Values estimated by a neural network for materials that may not exist

monoclinic ordered FeTe0.4Se0.6 (Cm, no. 8) | ML-r²SCAN+rVV10 | predicted ∂Eg/∂(ln V): 1.44 eV